Machine-learning estimates, not calculations

estimated r²SCAN+rVV10 run on Ba₃SnO(100)/Ca(100) stack finished: work of separation per unit area = 1.2 J m⁻²
estimated r²SCAN+rVV10 run on I4/mmm Pt2Si(100) on Pm-3m YZn(110) finished: work of separation per unit area = 3.3 J m⁻²
estimated r²SCAN+rVV10 run on Zn(10-10)/Ag₂BaGeS₄(110) stack (remark: this method failed a lab check: work of separation) finished: work of separation per unit area = 1 J m⁻²
estimated r²SCAN+rVV10 run on NbIr(100)/tetragonal YSi₂(103) stack finished: work of separation per unit area = 4.3 J m⁻²
estimated r²SCAN+rVV10 run on InSe(0001) (P-6m2)/AgBr(111) stack finished: work of separation per unit area = 0.4 J m⁻²
estimated r²SCAN+rVV10 run on YCu₅(10-10)/PtS(110) stack (remark: this method failed a lab check: work of separation) finished: work of separation per unit area = 3.4 J m⁻²
estimated r²SCAN+rVV10 run on Cu₃Au(111) coating on tugarinovite-structured MoO₂(010) (remark: this method has passed no lab check, and failed one on pairs that react) finished: interface separation energy = 1.1 J m⁻²
estimated r²SCAN+rVV10 run on ScAuSn(100)/YInO₃(10-10) stack finished: work of separation per unit area = 2.2 J m⁻²
estimated r²SCAN+rVV10 run on Pm-3m LuPd(111) on Pm-3m BaZrO3(100) (remark: this method failed a lab check: work of separation) finished: work of separation per unit area = 2 J m⁻²
estimated r²SCAN+rVV10 run on TiN(001) coating on rutile-structured ZnF₂(110) (remark: this method failed a lab check: a work of adhesion's change between two substrates) finished: interface separation energy = 1.1 J m⁻²
estimated r²SCAN+rVV10 run on TiAl(101)/Mg₂Si(111) stack (remark: this method failed a lab check: work of separation) finished: work of separation per unit area = 1.5 J m⁻²
estimated r²SCAN+rVV10 run on tetragonal MoO₂(100)/ZrH₂(101) stack finished: work of separation per unit area = 2.2 J m⁻²
estimated r²SCAN+rVV10 run on PtIn₂(111)/Pd₇Se₂(001) stack finished: work of separation per unit area = 2.3 J m⁻²
estimated r²SCAN+rVV10 run on Cmcm Gd3NbO7(010) on Pnma NaMgF3(101) finished: work of separation per unit area = 1.2 J m⁻²
estimated r²SCAN+rVV10 run on Zn(0001)/NaI(100) stack (remark: this method failed a lab check: work of separation) finished: work of separation per unit area = 0.3 J m⁻²
estimated r²SCAN+rVV10 run on V₃B₂(100)/Ba₃P₄(110) stack (remark: this method failed a lab check: work of separation) finished: work of separation per unit area = 2.9 J m⁻²
estimated r²SCAN+rVV10 run on Im-3m Fe(100) on Pm-3m KZnF3(100) (remark: this method failed a lab check: work of separation) finished: work of separation per unit area = 1.7 J m⁻²
estimated r²SCAN+rVV10 run on CoSi(110)/AgInSe₂(101) stack (remark: this method failed a lab check: work of separation) finished: work of separation per unit area = 1.2 J m⁻²
estimated r²SCAN+rVV10 run on Pbcn Mo2C(010) on P6222 TaGe2(10-11) finished: work of separation per unit area = 3.8 J m⁻²
estimated r²SCAN+rVV10 run on Co₂Al₉(001)/PdHg(111) stack finished: work of separation per unit area = 3.2 J m⁻²
estimated r²SCAN+rVV10 run on RbLuSe₂(10-14)/Mg₃P₂O₈(011) stack finished: work of separation per unit area = 0.6 J m⁻²
estimated r²SCAN+rVV10 run on ThRh₃(111)/CoAl(100) stack finished: work of separation per unit area = 4.4 J m⁻²
estimated r²SCAN+rVV10 run on Fm-3m PbS(100) on P42/mnm NiF2(100) finished: work of separation per unit area = 0.4 J m⁻²
estimated r²SCAN+rVV10 run on YCuS₂(001)/CdCl₂(0001) stack finished: work of separation per unit area = 0.2 J m⁻²
estimated r²SCAN+rVV10 run on P2/c ScNbO4(110) on R-3m Ca2PI(10-14) finished: work of separation per unit area = 0.8 J m⁻²
estimated r²SCAN+rVV10 run on Rb₂HgO₂(101)/SnS₂(0001) stack finished: work of separation per unit area = 0.2 J m⁻²
estimated r²SCAN+rVV10 run on OsP₂(101)/SrF₂(110) stack finished: work of separation per unit area = 0.4 J m⁻²
estimated r²SCAN+rVV10 run on hexagonal MoTe₂(0001)/SrSb₂O₆(11-20) stack finished: work of separation per unit area = 0.4 J m⁻²
estimated r²SCAN+rVV10 run on Ni₃Si(100)/Pt₂Ge(10-11) stack finished: work of separation per unit area = 4 J m⁻²
estimated r²SCAN+rVV10 run on Ni(111) coating on B-terminated aluminium diboride-structured MgB₂(10−14) (remark: this method has passed no lab check, and failed one on pairs that react) finished: interface separation energy = 3.2 J m⁻²
estimated r²SCAN+rVV10 run on Nb₃Sn(100)/HfSi₂(010) stack finished: work of separation per unit area = 4.2 J m⁻²
estimated r²SCAN+rVV10 run on TiSi(110)/Cs(110) stack finished: work of separation per unit area = 0.9 J m⁻²